Surrogate-model predictions for real and hypothetical materials.

## amorphous Mg0.37Si0.34Al0.29O1.48
ML-r²SCAN results
remark: a learned potential made the glass
formation energy per atom: -2.98 eV per atom

## B0.6Ga0.4O1.5 deposited on 1L MoTe2
ML-r2SCAN with hybrid band edges results
remark: a learned potential made the glass; this method failed a lab check
CBM of the insulator relative to the semiconductor: 1.03 eV

## (001)-oriented AgHfAlSbTe4 surface (Pmmm)
ML-r²SCAN results
specific surface energy: 0.16 J/m2

## (CH3NH3)2MnCl4 (Cmce)
ML-HSE06+D3 results
formation energy per atom: -0.65 eV per atom